Approximate values from a learned model (not calculations)

[ML-r2SCAN meta-GGA] CuPdMg (space group P3m1): resistivity times mean free path along best axis = 9.4 ×10⁻¹⁶ Ω m²
[ML-r2SCAN meta-GGA] Cr2PdAl (space group Pmmn) (remark: probably metallic, and in good metals electrons carry most of the heat): minimum lattice thermal conductivity = 1.11 W/(m K)
[ML-r²SCAN shifted to the HSE06 gap] CdThP2O8 (space group C2): Abbe number = 58.6
[ML-r²SCAN+rVV10] Al2Se5 (space group Cc): hole density of states mass = 3.27 m_e
[ML-r²SCAN+rVV10 and r²SCAN] Rb8Si3Sn3P4Se30 (space group Imm2): hole Frohlich coupling = 3.9
[ML-r²SCAN+U] NiBe2Se4O10Br2 (space group Pna21): hydrostatic bulk modulus = 40 GPa
[ML-r²SCAN+rVV10] monoclinic TaSb2(001)/rhombohedral NaScO2(10-14): interface dipole = 2.34 eV
[ML-r2SCAN meta-GGA] Au4PtAs10 (space group R3m): zero point energy = 26.0 meV/atom
[ML-r²SCAN+rVV10] Sb(0001)/TiSi(110): spacing = 1.95 Å
[ML-r2SCAN meta-GGA] SrCoCu4 (space group F-43m): hydrostatic bulk modulus = 93 GPa
[ML-r2SCAN meta-GGA] PtNa6As2 (space group P-62m): least unscreened plasma energy over polarisations = 0.60 eV
[ML-r2SCAN meta-GGA] Mn4Ag15Ge4Ru19 (space group P4mm): transverse sound speed = 2.43 km/s
[ML-r2SCAN meta-GGA] ZnF (space group I41/amd): distance to the next valence band = 2.003 eV
[ML-r2SCAN meta-GGA] HfPd6Au5 (space group Cmmm): least unscreened plasma energy over polarisations = 4.23 eV
[ML-r²SCAN+rVV10] SnYSb (space group Cmcm): hydrostatic bulk modulus = 67 GPa
[ML-r2SCAN meta-GGA] ScVO8Te2 (space group P21/c), (011) facet, from the bulk band edges: electron affinity = 4.08 eV